Estimates, from a fitted model

Columns: ML-estimated Debye temperature [K]; ML-estimated bulk modulus [GPa]; ML-estimated fusion temperature [K]; ML-estimated volume per atom [Å³]; ML-estimated thermal conductivity [W/(m K)]
TaBi 190 77 1569 23.0 6.2
GaFe2Cu3 330 134 1129 12.54 23
Al0.93Ge0.07Ni 480 159 1764 12.06 57
TbMnCuC (P4/nmm) 340 112 1494 14.86 6.1
Li4SnO4 560 81 1504 10.34 5.0
Ce2H3Al5 410 72 1345 16.53 11
YbSbAsPd2 (P-3m1) 200 92 1364 19.36 14
Ti6Be3Fe2O18 670 196 1730 9.96 4.0